The following values are all machine-learning estimates of the named functional's results, rather than calculations or measurements. Some random noise has been added.

Next is a defect pair in HfO2 (P21/c) with the S_O substitutional defect next to one Zr atom in an interstitial position, where ML-estimated HSE06 puts the binding energy (separated minus paired, all defects neutral) at 0.4 eV.
If you need the neutral-pair binding energy (positive when the pair is more stable than its separate neutral parts) for an extra Co atom between lattice sites adjacent to an interstitial W atom in 4H-SiC, ML-estimated HSE06 gives 2.1 eV.
For Al on the Si sublattice paired with Sr occupying one Si site at nearest-neighbour distance in zircon, ZrSiO4, the binding energy (energy released when two neutral defects form a neutral pair) at the ML-estimated HSE06 level of theory is about 0.8 eV.
This section concerns a defect pair in polar orthorhombic HfO2 with Ru occupying one Hf site next to substitutional N on the O site, whose neutral binding energy (referenced to the two isolated neutral defects, positive if pairing is favoured) in ML-estimated HSE06 is 1.85 eV.
Based on ML-estimated HSE06, the defect-defect binding energy for Cl at a site normally held by O and an extra Zn atom between lattice sites on neighbouring sites in ZnO (remark: all defects neutral) is estimated at about -0.43 eV.
